Approximate values: calculated results with some random noise added.

Within approximate r2SCAN+rVV10 with HSE06 band edges, the electron barrier from the lower sheet into the upper for the MoTe2/GeH vdW heterojunction comes to about -0.44 eV.
Checked the approximate r²SCAN shift of the band offsets (In0.5Ga0.5P less GaAs) for nitrogen substituted for arsenic or phosphorus at the interface between In0.5Ga0.5P and the GaAs(001) substrate (1.56×10¹⁴ per cm²) and got about 0.02 eV.
Evaluating the solute-vacancy binding energy (positive if they attract) for diffusion of the Al(Ir)-v(Ir) complex in fcc Ir with approximate r²SCAN gives -0.1 eV.
For a film of tetragonal K2PdCl4(001) on orthorhombic CaSc2O4(001), we find the approximate r2SCAN+rVV10 with HSE06 band edges conduction offset (film less substrate) to be -3.01 eV.
System: Nb3Ga on ZnO(10-10) (remark: this method failed its lab check); functional: approximate r2SCAN with HSE06 band edges; electron barrier: about -0.1 eV.
Going by approximate HSE, the migration barrier (in all three dimensions) for S diffusing interstitially in zinc-blende AlAs (neutral charge state) should be 1.31 eV.
